# Machine-learning estimates for materials that may not exist

formula & symmetry & theory & surface energy [J/m²] \\
\hline
SbH₅C₇S₂N₄Cl₈(015) surface & Immm, orthorhombic & ML-r2SCAN+rVV10 & 0.2 \\